1. GaSb/In$_{0.875}$Ga$_{0.125}$As$_{0.875}$Sb$_{0.125}$ interface on a (001) InAs$_{0.8125}$P$_{0.1875}$ substrate: ML-HSE06 + SOC (remark: this method failed a lab check) valence-band offset (GaSb minus In$_{0.875}$Ga$_{0.125}$As$_{0.875}$Sb$_{0.125}$) 0.48 eV
2. InP$_{1-x}$Sb$_x$ (x = 0.0625)/In$_{0.4375}$Al$_{0.0625}$Ga$_{0.5}$As interface on a (001) InP substrate: ML-HSE06 + SOC (remark: this method failed a lab check) valence-band offset (InP$_{0.9375}$Sb$_{0.0625}$ minus In$_{0.4375}$Al$_{0.0625}$Ga$_{0.5}$As) -0.23 eV
3. AlAs$_{1-x}$P$_x$ (x = 0.625)/Si$_{1-x}$Ge$_x$ (x = 0.5625) interface on a (110) Si$_{0.75}$Ge$_{0.25}$ substrate: ML-HSE06 + SOC (remark: this method failed a lab check) valence-band offset (AlAs$_{0.375}$P$_{0.625}$ minus Si$_{0.4375}$Ge$_{0.5625}$) -1.13 eV
4. In0.4375Ga0.5625As/In0.1875Al0.8125P on GaAs(110): ML-HSE06 + SOC (remark: this method failed a lab check) valence-band offset (In$_{0.4375}$Ga$_{0.5625}$As minus In$_{0.1875}$Al$_{0.8125}$P) 1.05 eV
5. Si/Cd0.1875Mg0.8125S0.9375Te0.0625 on GaAs(110): ML-HSE06 + SOC (remark: this method failed a lab check) valence-band offset (Si minus Cd$_{0.1875}$Mg$_{0.8125}$S$_{0.9375}$Te$_{0.0625}$) 1.68 eV
6. Al$_x$Ga$_{1-x}$N (x = 0.875)/Zn$_{0.5}$Mg$_{0.5}$Se$_{0.4375}$Te$_{0.5625}$ interface on a (001) InP substrate: ML-HSE06 + SOC (remark: this method failed a lab check) valence-band offset (Al$_{0.875}$Ga$_{0.125}$N minus Zn$_{0.5}$Mg$_{0.5}$Se$_{0.4375}$Te$_{0.5625}$) -0.75 eV
7. InAs$_{1-x}$Sb$_x$ (x = 0.0625)/In$_x$Ga$_{1-x}$Sb (x = 0.1875) interface on a (001) InP substrate: ML-HSE06 + SOC (remark: this method failed a lab check) valence-band offset (InAs$_{0.9375}$Sb$_{0.0625}$ minus In$_{0.1875}$Ga$_{0.8125}$Sb) -0.67 eV
8. In$_{0.0625}$Al$_{0.5}$Ga$_{0.4375}$N/In$_x$Ga$_{1-x}$N (x = 0.0625) interface on a (0001) Al$_{0.25}$Ga$_{0.75}$N substrate: ML-HSE06 + SOC (remark: this method failed a lab check) valence-band offset (In$_{0.0625}$Al$_{0.5}$Ga$_{0.4375}$N minus In$_{0.0625}$Ga$_{0.9375}$N) -0.37 eV
9. In$_{0.6875}$Ga$_{0.3125}$As$_{0.3125}$P$_{0.6875}$/GaAs interface on a (001) GaAs substrate: ML-HSE06 + SOC (remark: this method failed a lab check) valence-band offset (In$_{0.6875}$Ga$_{0.3125}$As$_{0.3125}$P$_{0.6875}$ minus GaAs) -0.15 eV
10. In$_{0.8125}$Ga$_{0.1875}$As$_{0.875}$Sb$_{0.125}$/Zn$_{0.1875}$Mg$_{0.8125}$Se$_{0.5}$Te$_{0.5}$ interface on a (001) AlAs$_{0.1875}$Sb$_{0.8125}$ substrate: ML-HSE06 + SOC (remark: this method failed a lab check) valence-band offset (In$_{0.8125}$Ga$_{0.1875}$As$_{0.875}$Sb$_{0.125}$ minus Zn$_{0.1875}$Mg$_{0.8125}$Se$_{0.5}$Te$_{0.5}$) 1.04 eV
11. Cd$_x$Mg$_{1-x}$S (x = 0.9375)/In$_x$Ga$_{1-x}$As (x = 0.625) interface on a (001) CdTe substrate: ML-HSE06 + SOC (remark: this method failed a lab check) valence-band offset (Cd$_{0.9375}$Mg$_{0.0625}$S minus In$_{0.625}$Ga$_{0.375}$As) -1.16 eV
12. In$_x$Ga$_{1-x}$As (x = 0.4375)/GaAs$_{1-x}$Sb$_x$ (x = 0.4375) interface on a (001) InP substrate: ML-HSE06 + SOC (remark: this method failed a lab check) valence-band offset (In$_{0.4375}$Ga$_{0.5625}$As minus GaAs$_{0.5625}$Sb$_{0.4375}$) -0.33 eV
13. Zn$_x$Cd$_{1-x}$Se (x = 0.3125)/Hg$_x$Mg$_{1-x}$S (x = 0.5625) interface on a (001) Zn$_{0.75}$Cd$_{0.25}$Se substrate: ML-HSE06 + SOC (remark: this method failed a lab check) valence-band offset (Zn$_{0.3125}$Cd$_{0.6875}$Se minus Hg$_{0.5625}$Mg$_{0.4375}$S) 0.57 eV
14. In0.1875Al0.0625Ga0.75As/AlP on GaAs(001): ML-HSE06 + SOC (remark: this method failed a lab check) valence-band offset (In$_{0.1875}$Al$_{0.0625}$Ga$_{0.75}$As minus AlP) 0.96 eV
15. InAs0.625P0.375/MgSe0.6875Te0.3125 on GaSb(110): ML-HSE06 + SOC (remark: this method failed a lab check) valence-band offset (InAs$_{0.625}$P$_{0.375}$ minus MgSe$_{0.6875}$Te$_{0.3125}$) 1.08 eV
16. GaAs/Si$_{0.8125}$Ge$_{0.15625}$Sn$_{0.03125}$ interface on a (001) Si substrate: ML-HSE06 + SOC (remark: this method failed a lab check) valence-band offset (GaAs minus Si$_{0.8125}$Ge$_{0.15625}$Sn$_{0.03125}$) 0.21 eV
17. GaSb/Al$_x$Ga$_{1-x}$Sb (x = 0.75) interface on a (001) In$_{0.0625}$Al$_{0.4375}$Ga$_{0.5}$As$_{0.5}$Sb$_{0.5}$ substrate: ML-HSE06 + SOC (remark: this method failed a lab check) valence-band offset (GaSb minus Al$_{0.75}$Ga$_{0.25}$Sb) 0.34 eV
18. GaP0.5625Sb0.4375/In0.1875Al0.8125As on GaAs(110): ML-HSE06 + SOC (remark: this method failed a lab check) valence-band offset (GaP$_{0.5625}$Sb$_{0.4375}$ minus In$_{0.1875}$Al$_{0.8125}$As) 0.68 eV
19. Zn$_x$Mg$_{1-x}$Se (x = 0.75)/In$_{0.625}$Al$_{0.3125}$Ga$_{0.0625}$As$_{0.75}$P$_{0.25}$ interface on a (110) InAs substrate: ML-HSE06 + SOC (remark: this method failed a lab check) valence-band offset (Zn$_{0.75}$Mg$_{0.25}$Se minus In$_{0.625}$Al$_{0.3125}$Ga$_{0.0625}$As$_{0.75}$P$_{0.25}$) -0.78 eV
20. Si0.5625Ge0.4375/Si0.5Ge0.5 on Si0.5Ge0.5(001): ML-HSE06 + SOC (remark: this method failed a lab check) valence-band offset (Si$_{0.5625}$Ge$_{0.4375}$ minus Si$_{0.5}$Ge$_{0.5}$) -0.04 eV
21. In$_x$Ga$_{1-x}$P (x = 0.625)/Al$_{0.1875}$Ga$_{0.8125}$As$_{0.625}$P$_{0.375}$ interface on a (001) GaAs substrate: ML-HSE06 + SOC (remark: this method failed a lab check) valence-band offset (In$_{0.625}$Ga$_{0.375}$P minus Al$_{0.1875}$Ga$_{0.8125}$As$_{0.625}$P$_{0.375}$) -0.20 eV
22. GaAs0.5P0.4375Sb0.0625/AlAs0.5P0.5 on AlAs(110): ML-HSE06 + SOC (remark: this method failed a lab check) valence-band offset (GaAs$_{0.5}$P$_{0.4375}$Sb$_{0.0625}$ minus AlAs$_{0.5}$P$_{0.5}$) 0.70 eV
23. GaAs$_{1-x}$Sb$_x$ (x = 0.9375)/InAs$_{0.375}$P$_{0.1875}$Sb$_{0.4375}$ interface on a (001) InP substrate: ML-HSE06 + SOC (remark: this method failed a lab check) valence-band offset (GaAs$_{0.0625}$Sb$_{0.9375}$ minus InAs$_{0.375}$P$_{0.1875}$Sb$_{0.4375}$) 0.20 eV
24. Zn0.375Cd0.625Se/In0.25Ga0.75As on InP(001): ML-HSE06 + SOC (remark: this method failed a lab check) valence-band offset (Zn$_{0.375}$Cd$_{0.625}$Se minus In$_{0.25}$Ga$_{0.75}$As) -0.88 eV